Rough figures, taken from calculations and perturbed at random

Formula & Space group & System & Functional & Remark & Result \\
\hline
bixbyite In2O3 & - & Ti substituting for In next to the O vacancy & approximate HSE06 & - & neutral-state association energy -0.49 eV \\
sapphire (Al2O3) & - & La at an Al site beside a La_Al substitution & approximate HSE06 & - & stabilization energy of the pair in La_Al(0) + La_Al(0) → La_Al–La_Al(0) 0.3 eV \\
monoclinic HfO2 & - & nearest-neighbor pair of a S_O substitution and C substituting for O & approximate HSE06 & a level of C_O–S_O may be missing & fixed-charge binding energy for C_O(+1) + S_O(0) → C_O–S_O(+1) 2.53 eV \\
ZnSe & F-43m & migration of interstitial Ti, zinc-blende, charge +1, unpaired electrons: 3 & approximate HSE06 & The search reached its limit of time before it had tried every likely hop, so a lower path is likelier than usual; If the spin changes on the way, to 1 unpaired electrons, the barrier in r2SCAN could be as low as 1.28 eV & migration barrier (in all three dimensions) 2.07 eV \\
wurtzite AlN & - & mobile interstitial Cr with charge 0 & approximate HSE06 & At the highest saddle the closed shell isn't the lowest electronic state; If the spin changes on the way, to 4 unpaired electrons, the barrier in r2SCAN could be as low as 1.31 eV; If the spin changes on the way, to 4 unpaired electrons, the barrier in HSE06 could be as low as 1.23 eV; If the spin changes on the way, to 2 unpaired electrons, the barrier in r2SCAN in the smaller cell could be as low as 1.58 eV & diffusion barrier (within the (0 0 1) plane) 2.68 eV \\
Ga2O3 & C2/m & As migration by the interstitial mechanism, β-phase, charge +3 & approximate r2SCAN & - & diffusion barrier (along [0 1 0]) 0.92 eV \\
anatase TiO2 & - & diffusing C interstitials with charge +4 & approximate r2SCAN & - & hopping barrier for long-range diffusion (in all three dimensions) 1.49 eV \\
bixbyite Sc2O3 & - & Si on Sc's site next to a vacancy of O & approximate HSE06 & - & transition level above valence band (+1/-1) 4.65 eV \\
MgO & - & interstitial H atom with charge -1, rock-salt & approximate r2SCAN & - & diffusion barrier (in all three dimensions) 1 eV \\
Au & Fm-3m & Mg migration by the vacancy mechanism, fcc, on Au's site, paired with a vacancy of Au & approximate r2SCAN & - & migration enthalpy (in all three dimensions) 0.33 eV \\
GeO2 & - & B_i in charge state +3, α-quartz & approximate HSE06 & r2SCAN's barrier changed by +0.32 eV from the smaller supercell to the larger, so it may not be converged in the cell's size & kinetic barrier to long-range diffusion (along [0 0 1]) 0.53 eV \\
hafnon, HfSiO4 & - & Zn_i in charge state 0 & approximate r2SCAN & - & energy barrier for diffusion (excluding formation) (along [0 0 1]) 0.37 eV \\
monoclinic ZrO2 & - & Cl occupying one O site and the F_O substitutional defect on neighbouring sites & approximate HSE06 & - & pair binding energy for a Fermi level at mid-gap -0.11 eV \\
4H-SiC & P63mc & C at a site normally held by Si directly beside a single Cl atom replacing C & approximate HSE06 & C_Si–Cl_C(-1) can rearrange into a lower defect; C_Si–Cl_C can rearrange into a lower defect & fixed-charge binding energy (q = -1) 2.62 eV \\
alpha-quartz SiO2 & P3221 & nearest-neighbor pair of the Si vacancy and a Hf_Si substitution & approximate HSE06 & a lower state of Hf_Si–v_Si(+1) may be missing; Hf_Si–v_Si can rearrange into a lower defect & reaction energy gain for Hf_Si(0) + v_Si(0) + h⁺ → Hf_Si–v_Si(+1) 3.28 eV \\
hexagonal La2O3 & - & Y at a site normally held by La paired with one Y atom in place of a host La atom at nearest-neighbour distance & approximate HSE06 & a level of Y_La(-1) may be missing & binding energy (positive if they attract) (Y_La(-1) + Y_La(0) → Y_La–Y_La(-1)) -0.04 eV \\
h-BN & - & complex of a single O atom replacing N and the N monovacancy at nearest-neighbour separation & approximate HSE06 & O_N–v_N(+1) has rearranged away from the named sites; O_N–v_N can rearrange into a lower defect & binding energy (attraction positive) for O_N(+1) + v_N(0) → O_N–v_N(+1) -0.06 eV \\
zinc-blende GaSb & - & substitutional Si on the Ga sublattice diffusing with a Ga vacancy carrying total charge -2 & approximate r2SCAN & - & migration enthalpy (in all three dimensions) 1.99 eV \\
Hf0.5Zr0.5O2 in hafnia's polar orthorhombic form, with Hf and Zr in alternate (001) planes & - & Sc on Hf's site next to Ti on Hf's site & approximate HSE06 & - & binding energy (positive if they attract) (Sc_Hf(-1) + Ti_Hf(-2) → Sc_Hf–Ti_Hf(-3)) -0.05 eV \\
zircon, ZrSiO4 & - & nearest-neighbor pair of the O vacancy and P at a Si site & approximate HSE06 & - & energy of the -1/-3 transition above the valence band top 5.71 eV \\
wurtzite GaN & P63mc & nearest-neighbour configuration of Be at a site normally held by Ga and one F atom in an interstitial position & approximate HSE06 & Be_Ga–F_i can rearrange into a lower defect; F_i can rearrange into a lower defect & complex binding energy for total charge 0 1.85 eV \\
rhombohedral LaAlO3 & - & Mg substituting for Al paired with one Sr atom in place of a host La atom at nearest-neighbour distance & approximate HSE06 & - & fixed-charge binding energy (q = 0) 0.33 eV \\
germanium & - & P on Ge's site next to P on Ge's site & approximate HSE06 & - & binding energy of the 0 complex 0.19 eV \\